Rough figures, taken from calculations and perturbed at random.

The approximate HSE06 data give the binding energy of the complex for La_Hf (q = +2) + Zr_Hf (q = 0) ⇌ (La_Hf-Zr_Hf) (q = +2) (positive = bound) for the La-Zr pair (La_Hf–Zr_Hf) in ferroelectric orthorhombic hafnium dioxide (remark: the host may rearrange around La_Hf–Zr_Hf(+2); the host may rearrange around La_Hf(+2)) as -0.16 eV.
At the approximate HSE06 level, the binding energy of the complex for Fermi level at the host's own trapped hole's level (positive = bound) for the In-Y pair (In_Hf–Y_Hf) in monoclinic hafnium dioxide (remark: the host may rearrange around In_Hf–Y_Hf(0); the host may rearrange around In_Hf(+1); the host may rearrange around Y_Hf(+1)) is about 0.71 eV.
The approximate HSE06 prediction for the binding energy of the complex for B_N (q = -1) + Be_B (q = -1) ⇌ (B_N-Be_B) (q = -2) (positive = bound) of the B-Be pair (B_N–Be_B) in hexagonal boron nitride is -0.7 eV.
The approximate HSE06 data give the binding energy of the complex for Fermi level at the conduction band minimum (positive = bound) for As on Si's site next to B on Ge's site in zinc-blende SiGe (F-43m, an ordered alloy) as about 0.5 eV.
With the approximate HSE06 functional, the binding energy of the complex for Ti_Mo (q = 0) + Va_S (q = 0) ⇌ (Ti_Mo-Va_S) (q = 0) (positive = bound) for the Ti-vacancy pair (Ti_Mo–Va_S) in 2H-molybdenum(IV) sulfide works out to 0.55 eV.
The binding energy of the complex for Sr_La (q = -1) + H_i (q = -1) ⇌ (Sr_La-H_i) (q = -2) (positive = bound) for the Sr-H pair (Sr_La–H_i) in rhombohedral lanthanum aluminum oxide (R-3c), according to approximate HSE06, is about -0.2 eV.
The short answer is that the approximate r²SCAN binding energy of the complex for F_O (q = +1) + Mg_Ga (q = -1) ⇌ (F_O-Mg_Ga) (q = 0) (positive = bound) for the F-Mg pair (F_O–Mg_Ga) in β-gallia (C2/m) is 0.7 eV.
